Estimates for ideal, clean interfaces

Q: What does estimated r²SCAN+rVV10 give for Pm-3m CoAl(110) on Fm-3m Ba2MgWO6(100) (remark: this method failed a lab check: work of separation)?
A: The work per unit area to separate the interface into two free surfaces is 1.4 J m-2.